- Cu6Pd3Ge in Cmmm, no. 65, (151) slab: ML-RPBE RPBE adsorption energy of H -0.23 eV